crystal; space group; method; E_vac − E_F [eV]
Sc2Ir6Mg (311); Fm-3m, cubic; ML-PBEsol; 4.3